Machine-learning estimates, not calculations

Compound & Method & Remark & Work of separation [J/m2] \\
\hline
ScB$_2$(0001)/BiTi$_8$O$_7$(010) stack & surrogate r2SCAN+rVV10 & - & 3.67 \\
C2/c Cu6Sn5(001) on P4/ncc Sr3SiO5(100) & surrogate r2SCAN+rVV10 & this method failed a lab check: work of separation & 1.19 \\
CuSe$_2$(010)/Ta$_3$N$_5$(001) stack & surrogate r2SCAN+rVV10 & this method failed a lab check: work of separation & 0.92 \\
TiC(100)/KBr(100) stack & surrogate r2SCAN+rVV10 & this method failed a lab check: work of separation & 0.27 \\
Co$_2$Al$_9$(001)/MoP(10-10) stack & surrogate r2SCAN+rVV10 & - & 2.82 \\
I4mm Pb2ZrTiO6(100) [perovskite (110)] on Pm-3m CsPbBr3(110) & surrogate r2SCAN+rVV10 & - & 0.93 \\
Pd$_4$S(110)/SrMg$_2$Sb$_2$(10-11) stack & surrogate r2SCAN+rVV10 & this method failed a lab check: work of separation & 2.09 \\
Mg(0001)/Li$_2$Te(111) stack & surrogate r2SCAN+rVV10 & this method failed a lab check: work of separation & 0.37 \\
film of Al(111) on NaTaO$_3$(001) & surrogate r2SCAN+rVV10 & this method failed a lab check: a work of adhesion's change between two substrates & 0.96 \\
Pm-3n Nb3Ge(110) on Fd-3m HfMo2(110) & surrogate r2SCAN+rVV10 & - & 6.1 \\
Mo$_2$B(001)/MgAs$_4$(100) stack & surrogate r2SCAN+rVV10 & this method failed a lab check: work of separation & 2.94 \\
TiSi$_2$(010) [Cmcm]/LaBi(100) stack & surrogate r2SCAN+rVV10 & - & 1.44 \\
CrO$_2$(101)/Pd$_3$Te$_2$(010) stack & surrogate r2SCAN+rVV10 & - & 1.15 \\
PbSe(100)/Cu$_2$CdSiTe$_4$(001) stack & surrogate r2SCAN+rVV10 & - & 0.51 \\
film of Os(0001) on TiO2-terminated SrTiO$_3$(001) & surrogate r2SCAN+rVV10 & this method failed a lab check: a work of adhesion's change between two substrates & 1.71 \\
Ir(110)/RbF(100) stack & surrogate r2SCAN+rVV10 & this method failed a lab check: work of separation & 0.71 \\